Estimates, from a fitted model

# ML-estimated band gap energy [electronvolts]; ML-estimated Debye temperature [K]; ML-estimated Young's modulus [GPa]
As4Ba3Er2S16, 2.5 229 42
OsRbS7Tb2, 1.3 213 52
HgS0.56Se0.44, 0.66 152 42
SrTi0.94Sc0.06O3 (Pm-3m), 3.2 526 270
Bi2HgI2O11, 2.8 246 77
CuGePbS4, 1.5 219 44
EuKO2, 3.5 337 110
Cd2S4Si, 3.1 248 52
Bi0.4Dy0.6VO4, 2.7 359 110
MgC2Se1.6S0.4N2 (C2/m), 4.1 235 30
Cu3Eu2NaS5, 1.2 257 65
GaTe0.69Se0.31, 1.6 191 42
B3LiPbS6, 2.6 247 39
AsCa2O7P, 5.7 499 120
As2SeS2, 2.0 196 31
Li0.14Ag0.86InSe2, 1.3 172 38
Sb1.96Bi0.04O3, 3.2 262 54
AgH2C2N2ClO2, 4.1 213 18
Cl13Pt2Rb5, 2.1 152 19
As2Ce8S15, 2.1 280 78
BaBrCdP (P4/nmm), 2.0 219 51
FeCl2.85I0.15, 2.0 198 26
GeHgS4Si, 2.9 230 45
B2Eu2O8Si (Pbcn), 3.7 539 210